Estimates, from a fitted model

# ML-estimated E_g [electron volts]; ML-estimated formation enthalpy [eV/atom]; ML-estimated volume per atom [Å³]; ML-estimated dielectric constant; ML-estimated Debye temperature [kelvin]
Co₃Nb₂Ti₃Na₂F₃₀: 3.00 -3.09 13.79 7.1 327
Na2CuO2: 1.73 -1.35 12.76 8.8 408
TlGeCl₃: 3.73 -1.01 29.6 14.5 132
Tb₀.₀₄Bi₀.₉₆VO₄ (terbium bismuth vanadium oxide): 2.59 -2.00 13.77 35.5 310
Rb₂Cd₃O₄ (rubidium cadmium oxide): 2.44 -1.34 17.97 11.9 244
DyAgS₂ (dysprosium silver sulfide): 2.45 -1.52 22.5 15.1 224
Nb₃CsSe₂O₁₂: 3.48 -2.16 15.40 33.2 321
Mg0.2Zn1.8VN3: 2.14 -0.60 11.67 14.8 515